Estimates for ideal, clean interfaces

formula	theory	remark	work of separation [J m⁻²]
TiAlN2(001) [P4/mmm] [rock salt (100)] on top of SrAs(10-10) [P-62m]	surrogate r2SCAN+rVV10	this method failed a lab check: work of separation	1.14
Si3N4(10-10) [P6_3/m] on top of SrMg2Bi2(10-11) [P-3m1]	surrogate r2SCAN+rVV10	-	1.74
Ni3Ge(110) [Pm-3m] on top of ZrGe2(010) [Cmcm]	surrogate r2SCAN+rVV10	-	3.97
Fm-3m Ir(110) on Pa-3 PtP2(110)	surrogate r2SCAN+rVV10	this method failed a lab check: work of separation	3.94
Au(111) [Fm-3m] on top of TaB(010) [Cmcm]	surrogate r2SCAN+rVV10	-	3.83
ThRh3(100) [Pm-3m] on top of MnGa(001) [P4/mmm]	surrogate r2SCAN+rVV10	-	4.8
Ta(111) [Im-3m] on top of TiB2(10-12) [P6/mmm]	surrogate r2SCAN+rVV10	-	5.27
ThN(100) [Fm-3m] on top of Co2MnAl(100) [Fm-3m]	surrogate r2SCAN+rVV10	-	2.92
Co2Si(101) [Pnma] on top of Li2AgSb(110) [F-43m]	surrogate r2SCAN+rVV10	this method failed a lab check: work of separation	2.09
MoP(10-10) [P-6m2] on top of CoSn2(100) [I4/mcm]	surrogate r2SCAN+rVV10	-	1.49
Ir3Si(101) [I4/mcm] on top of Lu(0001) [P6_3/mmc]	surrogate r2SCAN+rVV10	-	4.98
RuAl(110) [Pm-3m] on top of CaZn2P2(10-11) [P-3m1]	surrogate r2SCAN+rVV10	this method failed a lab check: work of separation	1.9